Task: estimate the ML-r2SCAN result for Y4Zn6CuIr [P-6m2].
Answer: phonon-limited resistivity at 300 K 59 μΩ cm